- Pd6C2O [Pnnm], (120) surface: an ML model of the study of adsorption in HSE06 (starting from r2SCAN's structures) adsorption energy of OH by HSE06 0.03 eV
- magnesium nickel arsenide MgNiAs [P63/mmc, No. 194], (10-14) facet: an ML model of the study of adsorption in HSE06 (starting from r2SCAN's structures) adsorption energy of H by HSE06 -0.38 eV
- Sr-Ca-Zn compound Sr4Ca3Zn2 [C2/m, No. 12], (312) facet: ML-RPBE adsorption energy of H by RPBE -0.60 eV
- scandium nickel silicide Sc2NiSi3 [Amm2, No. 38], (010) facet: an ML model of the study of adsorption in HSE06+D4 (starting from r2SCAN's structures) adsorption energy of CO by HSE06+D4 -1.69 eV